Estimates, from a fitted model

# ML-estimated c-axis length [angstroms]; ML-estimated total thermal conductivity [W/(m K)]; ML-estimated bulk modulus B [GPa]; ML-estimated melting point [K]
Hf10Ru6C (P-31m, trigonal): 5.85 7.0 181 2083
BiInF6 (R-3, rhombohedral): 15.55 1.25 13.4 911
Rb3TaF8 (I4/mmm, tetragonal): 7.55 1.00 23.4 876
VAgCl6 (P-4c2, tetragonal): 12.54 0.73 16.5 440
KCa4Bi3O (I4/mcm, tetragonal): 13.72 2.28 38.2 1391
SrGa2P2 (P6_3/mmc, hexagonal): 15.96 6.3 67 1495
KInSeO (R-3m, rhombohedral): 18.26 2.17 44.3 1172
SrH1.88F0.12 (P4_2/mnm, tetragonal): 6.49 3.17 41.4 1286